# Surrogate-model predictions for real and hypothetical materials (not first-principles results)

* Cu7 Ni1 O48 Y24 (space group P1̄): ML-HSE06 estimated band gap 1.8 eV
* Cu3Au(111) on CoSi(001) (FeSi structure): ML-r²SCAN+rVV10 (remark: this method failed a lab check) W_sep 2.9 J m⁻²
* Ba2 La3 Sr5 Zn10 (space group P3̄): ML-r2SCAN E_form -0.2 eV per atom
* RbSc2Hf5N8 (space group P-3m1), (11-22) surface: ML-PBEsol work function Φ 2.4 eV
* O10 Ra2 Se3 Ti1 (space group Cmcm): ML-r2SCAN B0 47 GPa
* In0.75Al0.25As/In0.1875Ga0.8125Sb on GaSb(001): ML-HSE06 + SOC (remark: this method failed a lab check) conduction-band offset (In₀.₁₈₇₅Ga₀.₈₁₂₅Sb minus In₀.₇₅Al₀.₂₅As) 0.5 eV
* BP(111)A [F4̄3m]/YOF(0001) [R3̄m] heterojunction: ML-r²SCAN+rVV10 with HSE06 band edges valence-band offset (BP minus YOF) 2.3 eV
* Bi₈₉Si₁₁ glass (at.%): ML-r²SCAN+rVV10 (remark: a learned potential made the glass) formation energy 0.1 eV per atom